Machine-learning estimates, not calculations

formula & method & interface separation energy [J m-2] \\
\hline
Ba$_{3}$MgNb$_{2}$O$_{9}$(11-20)/Pb$_{3}$O$_{4}$(100) junction & surrogate r2SCAN+rVV10 & 1.51 \\
GeSe(100)/ZnCO$_{3}$(10-14) junction & surrogate r2SCAN+rVV10 & 0.38 \\
Ti$_{3}$AlC$_{2}$(0001)/Ti$_{2}$C(111) junction & surrogate r2SCAN+rVV10 & 5.3 \\
PtSn(10-10)/LaRh(111) junction & surrogate r2SCAN+rVV10 & 2.22 \\